Learned estimates of DFT results (not calculations).

ML-r²SCAN run on Hf3Ag electrode on amorphous Al2O3, interfacial oxygen 2 nm⁻² (remark: a learned potential made the glass; this method failed a lab check) finished: Φm,eff = 3.69 eV
ML-r²SCAN run on LaGe on In2AsP(001) finished: interfacial energy γ = -0.71 J/m²
ML-r²SCAN+rVV10 run on amorphous Ta–Te–O (16.8 at.% Ta, 13.7 at.% Te and 69.5 at.% O) (remark: a learned potential made the glass) finished: formation energy = -2.23 eV per atom
ML-HSE run on Bi7Cs3Se12 (space group No. 8) finished: predicted E_gap = 1.18 eV
ML-r²SCAN run on NiWO3 (space group Pm-3m), (100) surface finished: γ_surf = 0.75 J/m²
ML-r²SCAN+rVV10 with HSE06 band edges run on MoC (10-10)/InGaZnO4 (11-20) Schottky contact (remark: this method failed a lab check) finished: n-type Schottky barrier height = 0.14 eV
ML-r²SCAN run on Ce2N2Se (space group P-3m1) finished: valence-band hole effective mass = 1.06 mₑ
ML-r²SCAN run on spinel Mg2GeO4, (311) surface finished: valence band maximum below the vacuum level = 6.70 eV
ML-r²SCAN run on ThHfYCsTe2 (space group No. 99) finished: predicted E_gap = 0.00 eV
ML-r²SCAN run on SrIrAl4Sn2 (space group P4/mmm) finished: bulk modulus = 76 GPa
ML-r²SCAN+rVV10 run on In4CdAs4O (space group No. 8), (010) surface finished: γ_surf = 0.67 J/m²
ML-r²SCAN+rVV10 run on SnNi2TeAs (space group No. 10), (001) surface finished: work function Φ = 4.73 eV
ML-r²SCAN+U run on MnTlKO2 (space group No. 12) finished: valence-band hole effective mass = 3.6 mₑ
ML-r²SCAN+D3 run on amorphous GaGeS (atomic ratio Ga:Ge:S = 5:26:69) (remark: a learned potential made the glass) finished: predicted electronic band gap ignoring tail states = 2.27 eV
ML-r²SCAN run on Sc2InIrO8 (space group Cmmm) finished: predicted E_gap = 0.12 eV
ML-r²SCAN run on Ba3SrBi2S (space group F-43m) finished: electronic part of the relative permittivity at the r²SCAN level = 7.95
an ML model of a learned potential run on amorphous Si–Al–Ta–O (20.2 at.% Si, 9.9 at.% Al, 4.1 at.% Ta and 65.7 at.% O) finished: mass per unit volume = 2.93 g/cm³
ML-r²SCAN run on Mo4V3Ta (space group No. 47), (111) surface finished: work function Φ = 4.20 eV
an ML model of the study of adsorption in HSE06+D4 (starting from r²SCAN's structures) run on Cr5Si4 (space group No. 92), (110) surface finished: adsorption energy ΔE_H calculated with HSE06+D4 = -0.75 eV
ML-r²SCAN run on Ga3O4Zn2 (space group No. 12) finished: predicted E_gap = 0.00 eV
ML-r²SCAN+rVV10 run on double-layer MnCl2 (remark: this method failed a lab check) finished: work of separation W_sep = 0.188 J/m²
ML-r²SCAN run on Zn2GeAs4 (space group No. 62), (001) surface finished: valence band maximum below the vacuum level = 4.92 eV
ML-r²SCAN+rVV10 run on amorphous Si44Al36B15Ba5 oxynitride with 34% N (remark: a learned potential made the glass) finished: formation energy = -2.31 eV per atom
ML-HSE06+SOC run on In0.375Al0.625As0.75P0.25/In0.4375Al0.4375Ga0.125As heterojunction on a (001) InP substrate (remark: this method failed a lab check) finished: CBM of In0.4375Al0.4375Ga0.125As relative to In0.375Al0.625As0.75P0.25 = -0.34 eV